Learned estimates of DFT results for known or invented materials (not calculations).

Formula; Symmetry; System; Theory; Remark; Formation energy with Fermi level at valence band top (charge +2) [eV]
Au3NbTe4; P-43m; W on Nb's site, in the growth that favours it most; ML-r²SCAN+rVV10 with HSE06 band edges; further charges may be stable; 1.29
monoclinic Cu2MgSiTe2S2; C2; Si vacancy (V_Si), in the growth regime where the defect forms most readily; ML-r²SCAN with HSE06 band edges; further charges may be stable; 2.28